Surrogate-model predictions

Cu3Au-type NbIr3(100) on tetragonal CoGa3(001)
functional: surrogate r2SCAN+rVV10
work per unit area to separate the interface into two free surfaces: 4.87 J/m²

tetragonal Sr2TiO4(001) on trigonal La2O2Se(01-11)
functional: surrogate r2SCAN+rVV10
work per unit area to separate the interface into two free surfaces: 1.06 J/m²

P6/mmm LaGa2(0001) on Pnma AlO2H(100)
functional: surrogate r2SCAN+rVV10
remark: this method failed a lab check: work of separation
work per unit area to separate the interface into two free surfaces: 0.81 J/m²

orthorhombic Au2O3(100) on rhombohedral Bi2Te2Se(0001)
functional: surrogate r2SCAN+rVV10
work per unit area to separate the interface into two free surfaces: 0.94 J/m²

tetragonal TiAl3(001) on B32 LiGa(100)
functional: surrogate r2SCAN+rVV10
work per unit area to separate the interface into two free surfaces: 2.13 J/m²

monoclinic NbSb2(001) on tetragonal MoO2(100)
functional: surrogate r2SCAN+rVV10
work per unit area to separate the interface into two free surfaces: 2.37 J/m²

tetragonal Pt2Si(101) on cubic LaNi2(110)
functional: surrogate r2SCAN+rVV10
work per unit area to separate the interface into two free surfaces: 3.37 J/m²

inverse perovskite Ti3AlN(111) on cubic Tl2PtCl6(111)
functional: surrogate r2SCAN+rVV10
remark: this method failed a lab check: work of separation
work per unit area to separate the interface into two free surfaces: 2.39 J/m²

interface between Ag(001) and NbC(110)
functional: surrogate r2SCAN+rVV10
remark: this method has passed no lab check, and failed one on pairs that react
reversible work per unit area to separate the interface into two free surfaces: 2.37 J/m²

rhombohedral RbTmS2(0001) on cubic InP(111)A
functional: surrogate r2SCAN+rVV10
work per unit area to separate the interface into two free surfaces: 0.31 J/m²

rhombohedral La2GeI2(0001) on orthorhombic MgB7(001)
functional: surrogate r2SCAN+rVV10
work per unit area to separate the interface into two free surfaces: 0.36 J/m²

bcc Cr(110) on cubic BAs(110)
functional: surrogate r2SCAN+rVV10
remark: this method failed a lab check: work of separation
work per unit area to separate the interface into two free surfaces: 2.95 J/m²